Surrogate-model predictions

ML-hybrid DFT (HSE06) gives Ca on Hf's site next to interstitial vanadium (V, which isn't a vacancy) in HfO2 (Pca21) (remark: shallow levels aren't counted) a (3+/+) defect level above the top of the valence band of 0.6 eV.

ML-estimated hybrid DFT (HSE06) predicts that the F–F complex (F_C–F_C) in 4H-silicon carbide (No. 186) has an E_b (isolated defects minus complex) for neutral pair from neutral constituents of 2.36 eV.

ML-estimated hybrid DFT (HSE06) predicts that the La–S complex (La_Zr–S_O) in monoclinic zirconia (No. 14) (remark: shallow levels aren't counted) has a (3+/+) defect level above the top of the valence band of 1.6 eV.